These calculated values have been blurred a little, so none is exact

At the approximate HSE06 level, Mg at a site normally held by Zn next to substitutional Sn on the Zn site in zincite (ZnO) (remark: at or just beyond a band edge in HSE06) shows a ε(+1/0) referenced to the valence band edge of 2.25 eV.
At the approximate HSE06 level, interstitial O next to interstitial O in bixbyite In2O3 shows a 0/-2 level relative to the VBM of 2.05 eV.
According to approximate HSE06, the Lu_Hf-Ti_Hf pair in monoclinic HfO2 in P21/c has a thermodynamic charge transition level (-1/-2) from the valence band of 3.76 eV.
At the approximate HSE06 level, a complex of silicon substituting for scandium and interstitial hydrogen in cubic Sc2O3 in Ia-3 shows a ε(0/-2) above the valence band maximum of 4.84 eV.
At the approximate HSE06 level, a vacancy on the Ga site in beta-Ga2O3 (remark: v_Ga(+1) can rearrange into a lower defect; the host may rearrange around v_Ga(+1); v_Ga can rearrange into a lower defect) shows an energy of the +1/-1 transition above the valence band top of 1.32 eV.
According to approximate HSE06, a nearest-neighbor pair of N on the O site and Ge substituting for La in hexagonal La2O3 (remark: Ge_La–N_O(+6) may not be converged; Ge_La–N_O(+5) may not be converged) has a thermodynamic +6/+5 level above the valence band of 1.17 eV.
At the approximate HSE06 level, the nearest-neighbour pair of the O interstitial and a vacancy left by a missing Si atom in beta-Si3N4 (remark: v_Si–O_i(0) can rearrange into a lower defect; v_Si–O_i(-1) can rearrange into a lower defect; v_Si–O_i can rearrange into a lower defect) shows a position of the 0/-1 level above the VBM of 1.49 eV.
According to approximate HSE06, sulfur replacing an oxygen atom in quartz (SiO2) in P3221 has a (+1/0) level measured from the valence band maximum of 1.16 eV.
According to approximate HSE06, P occupying one Si site adjacent to substitutional N on the C site in 4H-SiC in P63mc has a position of the +2/0 level above the VBM of 2.14 eV.
At the approximate HSE06 level, a vacant O site next to a V_O vacancy in theta-Al2O3 in C2/m shows a transition level above valence band (0/-1) of 6.57 eV.
At the approximate HSE06 level, the nearest-neighbour pair of B substituting for Al and C at a site normally held by N in 2H-AlN (remark: B_Al–C_N(+5) has rearranged away from the named sites; B_Al–C_N(+5) may not be converged; B_Al–C_N(+3) has rearranged away from the named sites) shows a +5/+3 charge-state transition energy above the VBM of 0.3 eV.
According to approximate HSE06, Sc at a site normally held by Hf immediately neighbouring the W-on-Hf substitution in HfZrO4 in Pc (an ordered alloy) has a E(0/-1) − E_VBM of 4.03 eV.